CoIr2P12 (No. 60) by ML-HSE06 => predicted electronic band gap 0.00 eV
Y2PtP2 (P63/mmc) by ML-HSE06 => predicted electronic band gap 0.00 eV
CdLa2Al2O7 (No. 155) by ML-HSE06 => predicted electronic band gap 4.74 eV
Na3IO4 (No. 31) by ML-HSE06 => predicted electronic band gap 3.79 eV
CoRhTaO6 (No. 102) by ML-HSE06 => predicted electronic band gap 1.02 eV
BaLaAgSe2S (No. 63) by ML-HSE06 => predicted electronic band gap 2.31 eV
YBiGaSbO7 (No. 46) by ML-HSE06 => predicted electronic band gap 4.27 eV
ZrNi9Zn2 (No. 123) by ML-HSE06 => predicted electronic band gap 0.00 eV
Ba2ScNbO6 (No. 148) by ML-HSE06 => predicted electronic band gap 4.29 eV
Cs4PrDy2BiSeS7 (No. 156) by ML-DD-r²SCANH with spin-orbit coupling (remark: 4f levels left out) => predicted electronic band gap 2.87 eV
RbMgCoH6 (No. 15) by ML-HSE06 => predicted electronic band gap 4.20 eV
Mg2Ga2Te3S (C2) by ML-HSEsol => predicted electronic band gap 2.11 eV
Fr2NbAtS5 (I4mm) by ML-HSE06 => predicted electronic band gap 2.04 eV
AgVO(NbO4) (No. 15) by ML-HSE06 => predicted electronic band gap 1.97 eV
LiInSnSe4 (No. 82) by ML-QSGW => predicted electronic band gap 3.26 eV
HgCdSi2As4 (No. 17) by ML-HSEsol => predicted electronic band gap 0.96 eV